Machine-learning estimates, not calculations

Calculations on the SnO(001)/NdOCl(001) interface with ML-estimated r2SCAN+rVV10 yield a work of separation per unit area of 0.18 J/m².
Calculations on the ZnGa2Te4(100)/PbZrO3(001) interface with ML-estimated r2SCAN+rVV10 yield a work of separation per unit area of 0.38 J/m².
With ML-estimated r2SCAN+rVV10, we obtain for Cmcm ZrSi(001) on P-3m1 MgBe2N2(0001) (remark: this method failed a lab check: work of separation) a work of separation per unit area of 1.03 J/m².
Calculations on the ScGe(111)/CuAlS2(110) interface with ML-estimated r2SCAN+rVV10 (remark: this method failed a lab check: work of separation) yield a work of separation per unit area of 1.18 J/m².
Calculations on the YB6(111)/SrAg5(0001) interface with ML-estimated r2SCAN+rVV10 yield a work of separation per unit area of 1.61 J/m².
Calculations on the Ag2BaGeS4(100)/NaLuS2(0001) interface with ML-estimated r2SCAN+rVV10 yield a work of separation per unit area of 0.33 J/m².
Calculations on R-3m Bi(0001) on R-3m MoB2(10-14) with ML-estimated r2SCAN+rVV10 yield a work of separation per unit area of 1.06 J/m².
Calculations on the ScAl3(111)/YPd3(111) interface with ML-estimated r2SCAN+rVV10 yield a work of separation per unit area of 3.36 J/m².